Surrogate-model predictions

crystal & theory & remark & separation work [J/m²] \\
\hline
film of orthorhombic PdGe (111) on α-Li3N (11-20) & ML-r2SCAN+rVV10 & this method failed a lab check: work of separation & 2.02 \\